Crystal; Symmetry; Functional; Result
Mg3Ni2O12Sc3V; No. 2; ML-hybrid DFT (HSE06); electronic permittivity 4.29
Cl4CuGaTe4; No. 15; ML-DFT (r2SCAN); electronic permittivity by r2SCAN 6.64
Ba4MgNp2S11Si; No. 55; ML-DFT (r2SCAN); electronic permittivity by r2SCAN 5.66
Cs4NiP3PdSb; No. 11; ML-DFT (r2SCAN); electronic permittivity by r2SCAN 7.33
Bi2SeTe2; No. 166; ML-DFT (r2SCAN); electronic permittivity by r2SCAN 20.2
O9PV3; No. 15; ML-hybrid DFT (HSE06); electronic permittivity 3.64
sodium francium aluminum fluoride Na2FrAlF6; No. 14; ML-DFT (r2SCAN); electronic permittivity 2.04
gadolinium yttrium oxide Gd3YO6; No. 206; ML-HSE06, on the structure from r2SCAN; electronic permittivity in HSE06 3.68
LuNa3O8P2; No. 11; ML-hybrid DFT (HSE06); electronic permittivity 2.57
ZnFeF5·2H2O; No. 74; ML-hybrid DFT (HSE06); electronic permittivity 2.29
Cr2ZnIn2Se5; P-1; ML-DFT (r2SCAN); electronic permittivity by r2SCAN 12.4
OTe2Y2; No. 12; ML-DFT (r2SCAN); electronic permittivity by r2SCAN 7.55